formula  symmetry  case  functional  remark  result
single-layer MoSe$_2$ in contact with Rh(100)  -  -  ML-r2SCAN+rVV10  -  rigid work of separation 1.55 J/m2
K$_3$Ni$_4$Ag$_3$F$_{14}$ (0 0 1)  No. 136  -  ML-r²SCAN  -  surface energy 0.53 J/m2
HfOs on AlGaN2(10-10)  -  -  ML-r²SCAN  -  interfacial energy γ 1.01 J/m2
Ba$_4$Sb$_2$O$_9$  No. 2  at 300 K  ML-r²SCAN  -  isotopically pure lattice thermal conductivity 0.79 W/(m·K)
Hf2GeSi  P21/m  (10-1) surface  ML-r²SCAN  -  vacuum work function 3.96 eV
ZnInSbSe (11$\bar{2}$0)  No. 160  -  ML-RPBE  -  E$_{ads}$(O) from RPBE 0.90 eV
amorphous Hf$_{0.67}$Al$_{0.28}$Zr$_{0.05}$O$_{0.798}$N$_{0.708}$  -  -  ML-r2SCAN+rVV10  a learned potential made the glass  material density 8.31 g/cm³
CuZn(110) on CaO(001) (rock salt structure)  -  -  ML-r2SCAN+rVV10  this method failed a lab check  work of separation 0.78 J/m2
HfO$_2$/Cr$_3$Pt interface  -  -  ML-r²SCAN  a learned potential made the glass; this method failed a lab check  effective work function of the metal on the dielectric 4.13 eV
Ru (elemental ruthenium)  No. 194  isolated Sb impurity  ML-r²SCAN  -  solution energy E$_{sol}$ (elemental solute reference) 1.01 eV
PdSn$_3$O$_8$ (01$\bar{1}$5)  No. 166  -  an ML model of the study of adsorption in HSE06 (starting from r2SCAN's structures)  -  adsorption energy E$_{ads}$ of CO calculated with the HSE06 hybrid functional -1.20 eV
BaSrTi$_2$O$_6$(110) [I4mm] [perovskite (100)]/SrTiO$_3$(100) [Pm$\bar{3}$m]  -  -  ML-r2SCAN+rVV10  this method failed a lab check  work of separation 2.90 J/m2